Neural-network predictions for materials that may not exist (not first-principles results).

[ML-r2SCAN with HSE06 band edges] calcium pyrotantalate (Ca2Ta2O7) in C2/m, monoclinic, point defect W_Ta, in the growth that favours it most (remark: further charges may be stable): defect formation energy ΔHD,q (q = +1, EF = EV) = -3.23 eV
[ML-r2SCAN with HSE06 band edges] SrSiP3 in P21/c, monoclinic, point defect C_P, in the growth that favours it most (remark: further charges may be stable): defect formation energy ΔHD,q (q = +1, EF = EV) = 2.15 eV
[ML-r2SCAN+rVV10 with HSE06 band edges] ordered Mg0.5Zn0.5Te0.75Se0.25 in C2, monoclinic, point defect V_Se, in the growth that favours it most (remark: further charges may be stable): defect formation energy ΔHD,q (q = +1, EF = EV) = 1.39 eV
[ML-r2SCAN+rVV10 with HSE06 band edges] SiSe2 in I-42d, interstitial Si, in the growth that favours it most (remark: further charges may be stable): defect formation energy ΔHD,q (q = +1, EF = EV) = 1.68 eV